* orthorhombic Am₃NbO₇ (Pnma, No. 62): ML-r2SCAN (remark: without LO-TO splitting) highest optical phonon frequency at Γ 743 cm-1
* monoclinic Mg₂Ta₂O₇ (Pm, No. 6): ML-HSE06 (remark: without LO-TO splitting) highest optical phonon frequency at Γ 932 cm-1
* rhabdophane-type LaPO₄: ML-r2SCAN (remark: without LO-TO splitting) highest optical phonon frequency at Γ 1112 cm-1
* monoclinic ZrNp₂Ga₃W₆O₂₄ (C2/c, No. 15): ML-r2SCAN (remark: without LO-TO splitting) highest optical phonon frequency at Γ 846 cm-1
* cubic Ba₆Al₂O (Fm-3m, No. 225): ML-r2SCAN (remark: without LO-TO splitting) highest optical phonon frequency at Γ 254 cm-1
* cubic NaAg₃HfS₄ (P-43m, No. 215): ML-r2SCAN (remark: without LO-TO splitting) highest optical phonon frequency at Γ 362 cm-1
* Sn3GeTe4 (P4/mmm): ML-r2SCAN+rVV10 (remark: without LO-TO splitting) highest optical phonon frequency at Γ 143 cm-1
* tetragonal Mg₂TaCo₃As₄ (P-42m, No. 111): ML-HSEsol (remark: without LO-TO splitting) highest optical phonon frequency at Γ 337 cm-1
* triclinic Li₂PaTeO₆ (P-1, No. 2): ML-r2SCAN (remark: without LO-TO splitting) highest optical phonon frequency at Γ 719 cm-1
* monoclinic Mn₃Mg(PS₄)₄ (Pm, No. 6): ML-r2SCAN+U (remark: without LO-TO splitting) highest optical phonon frequency at Γ 613 cm-1
* monoclinic K₂CuGe₃H₈N₇ (Pm, No. 6): ML-r2SCAN (remark: without LO-TO splitting) highest optical phonon frequency at Γ 3666 cm-1
* cubic MnGa (Pm-3m, No. 221): ML-r2SCAN (remark: without LO-TO splitting) highest optical phonon frequency at Γ 207 cm-1
* cubic Ca₃SbN (Pm-3m, No. 221): ML-r2SCAN+rVV10 (remark: without LO-TO splitting) highest optical phonon frequency at Γ 326 cm-1
* triclinic Li₂₃Zr₁₂N₂₃ (P1, No. 1): ML-r2SCAN (remark: without LO-TO splitting) highest optical phonon frequency at Γ 749 cm-1
* monoclinic Hg₂TiS₄ (Cm, No. 8): ML-r2SCAN (remark: without LO-TO splitting) highest optical phonon frequency at Γ 382 cm-1
* rhombohedral KSiF₆ (R-3, No. 148): ML-r2SCAN (remark: without LO-TO splitting) highest optical phonon frequency at Γ 740 cm-1